Estimates from a network trained on simulations for real and hypothetical materials.

Crystal; Symmetry; Method; Direct optical absorption coefficient α at λ = 589 nm [per μm]
Zr₂O(PO₄)₂ (dizirconium oxide phosphate); No. 62; ML-r2SCAN+U shifted to the HSE06 gap; 0.0